Predictions of a model fitted to DFT (not first-principles results).

Crystal, Symmetry, Case, Method, Remark, Result
C3 O8 Zr1, No. 2, "point defect v_C, Δμ at the growth limit of lowest defect ΔH_f", ML-r2SCAN with HSE06 band edges, further charges may be stable, defect formation energy with E_F halfway between the VBM and CBM 3.65 eV
KLiCdF4, P21/m, -, ML-HSE06, -, predicted band gap E_g 6.32 eV
a-Si₀.₄₆Hf₀.₃₆Ti₀.₁₈Ox, -, -, ML-r2SCAN with HSE06's shift, a learned potential made the glass; this method failed a lab check, predicted band gap energy by the Tauc method 4.48 eV
Au1 Pd4 Se8 (110), No. 216, -, ML-r2SCAN, -, work function Φ 5.32 eV
W6(BO4)(BO3), P-1, (010) surface, ML-r2SCAN, -, E_surf 0.87 J m⁻²
alpha-lithium orthoborate, -, "point defect v_Li, Δμ at the growth limit of lowest defect ΔH_f", ML-r2SCAN with HSE06 band edges, further charges may be stable, defect formation energy with E_F halfway between the VBM and CBM -0.48 eV
La-doped Ta at 750 K, -, -, ML-r2SCAN, -, grain-boundary segregation free energy ΔG_seg -1.32 eV
Cu4 Fe3 In1 Pd12, No. 164, -, ML-r2SCAN, -, bulk modulus B 173 GPa
orthorhombic scandium molybdate, -, "point defect N_O, Δμ at the growth limit of lowest defect ΔH_f", ML-r2SCAN with HSE06 band edges, further charges may be stable, defect formation energy with E_F halfway between the VBM and CBM 3.39 eV
AuGa, P63/mmc, "Au migration by the interstitial mechanism, path: the easiest", ML-r2SCAN on a learned potential's paths, -, activation energy for migration 0.34 eV
Rb2Re3Se6, C2/c, -, ML-r2SCAN+rVV10, without LO-TO splitting, highest optical phonon frequency at Γ 294 cm^-1
AlFeBaO4, Pnma, (001) surface, ML-r2SCAN, -, E_surf 0.97 J m⁻²
Bi4 Ca10 O3, No. 139, -, ML-r2SCAN, -, average linear thermal expansivity at T = 300 K 18.1 ppm/°C
P-3m1 SnSe2(0001) on Fm-3m TaN(100), -, -, ML-r2SCAN+rVV10, this method failed a lab check, work of separation W_sep 1.62 J m⁻²
amorphous Se46In18S36, -, -, ML-r2SCAN+rVV10, a learned potential made the glass, density 4.13 g/cm3
film of orthorhombic BaTiO₃(100) on hexagonal Hf₂S(0001), -, -, ML-r2SCAN+rVV10, this method failed a lab check, work of separation W_sep 3.33 J m⁻²